Machine-learning estimates, not calculations

| Formula | Functional | Work of separation [J m-2] |
|---|---|---|
| Cr$_2$AlC(0001)/Ac(100) stack | ML-predicted r2SCAN+rVV10 | 2.75 |
| P63/mcm Zr5Al3C(10-10) on Fm-3m Al(110) | ML-predicted r2SCAN+rVV10 | 2.75 |